Within ML-r2SCAN, orthorhombic K$_{2}$C$_{3}$O$_{3}$Br$_{3}$H (Pmm2) is found to have a conduction-band effective mass of 2.35 m₀. orthorhombic Nd$_{3}$Ba$_{3}$NaSi$_{6}$O$_{20}$ (Ama2) was studied in ML-r2SCAN, where its conduction-band effective mass equals 0.54 m₀. Within ML-r2SCAN+rVV10, Sb14H20CoGeN4O12 (P-1) is found to have a conduction-band effective mass of 1.36 m₀. orthorhombic In$_{7}$CdI$_{22}$ (Pnma) was studied in ML-r2SCAN+rVV10, where its conduction-band effective mass equals 3.0 m₀. Within ML-r2SCAN, tetragonal Ta$_{2}$BaO$_{6}$ (P4/mmm) is found to have a conduction-band effective mass of 0.50 m₀. Within ML-r2SCAN, orthorhombic Zr$_{2}$ZnBaN$_{4}$ (Cmcm) is found to have a conduction-band effective mass of 0.57 m₀. Tm6Nb2TcO17 (I4122) was studied in ML-r2SCAN, where its conduction-band effective mass equals 6.1 m₀. LiRhS2 (P-3m1) was studied in ML-r2SCAN, where its conduction-band effective mass equals 0.55 m₀. Within ML-r2SCAN, Ca5AsP2O12F (P63/m) is found to have a conduction-band effective mass of 0.61 m₀. Within ML-r2SCAN, RbSrAsO3 (P213) is found to have a conduction-band effective mass of 3.6 m₀. rhombohedral EuCaKCl$_{6}$ (R$\bar{3}$c) was studied in ML-r2SCAN+U+rVV10, where its conduction-band effective mass equals 22.8 m₀. orthorhombic SnZrY$_{2}$O$_{7}$ (Imma) was studied in ML-r2SCAN, where its conduction-band effective mass equals 0.53 m₀.